# Neural-network predictions (not first-principles results)

Compound  Theory  Interface energy E_int [J/m^2]
HfH2 on Si(111), with segregated Hf  ML-DFT-r2SCAN  0.5
WSi2/BeTe(110) Schottky junction  ML-DFT-r2SCAN  2.2
NiSi2/CdZnTe2(110) Schottky junction  ML-DFT-r2SCAN  1.0
HfOs/ZnS(001) Schottky junction  ML-DFT-r2SCAN  0.7